Calculated results with some random noise added

| crystal | symmetry | case | functional | complex binding energy (positive = bound) for neutral defects [eV] |
|---|---|---|---|---|
| monoclinic HfO$_2$ | P2$_1$/c, No. 14 | Mg-on-Hf substitution neighboring H in an interstitial position (Mg$_\text{Hf}$–H$_\text{i}$) | approximate HSE06 | 5.03 |